{"formula": "Al(111) coating on MgCO3(10−14) (calcite structure)", "xc": "ML-r2SCAN+rVV10", "remark": "this method failed a lab check", "reversible work per unit area to separate the interface into two free surfaces [J m⁻²]": 0.34}
{"formula": "amorphous Si44Ti29Al27 oxide", "xc": "an ML model of a learned potential", "density [g/cm3]": 2.74}
{"formula": "OAu2Zn8", "sg": "Immm", "xc": "ML-r2SCAN", "K0 [GPa]": 105}
{"formula": "Si0.125Ge0.875/Si0.9375Ge0.0625 on Si0.75Ge0.25(001)", "xc": "ML-HSE06 + spin-orbit coupling", "remark": "this method failed a lab check", "band offset CBM(second layer) − CBM(first layer) [eV]": -0.44}
{"formula": "FeSe6Ta2", "sg": "#119", "xc": "ML-r2SCAN+rVV10", "plasma frequency [eV]": 1.29}
{"formula": "Ni2Si3Y3", "sg": "#63", "case": "(010) slab", "xc": "ML-RPBE", "nitrogen adsorption energy calculated with the RPBE functional [eV]": -0.88}
{"formula": "amorphous SiO2/HfO2 with a mixed-oxide dipole layer (50% Mo, 50% V)", "xc": "ML-r2SCAN", "remark": "a learned potential made the glass; this method failed a lab check; the HfO2 is largely crystalline", "threshold voltage shift ΔVth [V]": -0.246}
{"formula": "C5H7N3OS", "sg": "#2", "case": "for T = 300 K", "xc": "ML-r2SCAN+rVV10", "κL (isotopically pure) [W m-1 K-1]": 1.87}